Machine-learning estimates (not first-principles results).

Ag1 As1 S3 Zn1 (110) (No. 64); ML-r²SCAN+rVV10; surface energy γ 0.5 J m⁻²
Cr1 In2 Mn1 Si1 Ti4 Zr5 (No. 25); ML-r2SCAN; modulus of rigidity 54 GPa
interface between TiC and Ga2AsP(110); ML-r2SCAN; specific interface energy γi 0.6 J m⁻²
Ca1 Ni5 (20-21) (No. 191); ML-r2SCAN; work function φ 3.8 eV
R-3m SrNiF6(11-20) on F-43m GaAs(100), fit 2; ML-r²SCAN+rVV10 with HSE06 band edges; band offset VBM(film) − VBM(substrate) -3.4 eV
Ca1 Ga2 Mg2 P4 (11-20) (No. 166), from the bulk band edges; ML-HSE06; VBM depth below vacuum 4.5 eV
Na2Y2Sc3Cr10Ag3O40 (P1), (001) surface, from the bulk band edges; ML-HSE06; VBM depth below vacuum 7.7 eV
Sr0.5Ca0.5Zr0.75Hf0.25O3/BiGaO3, coherently strained to (001)-oriented SrTiO3; an ML model of a dielectric-dependent hybrid + spin-orbit coupling (remark: this method failed a lab check); band offset CBM(second layer) − CBM(first layer) -1.5 eV